InGaCo5Re2B4W2 (space group P4/mbm) / ML-r²SCAN / small-sphere absorption in water over the 400–700 nm range 11.6 μm²/μm³
cubic AgSc2Se4 (space group Fd-3m) / ML-r²SCAN+rVV10 / small-sphere absorption in water over the 400–700 nm range 6.32 μm²/μm³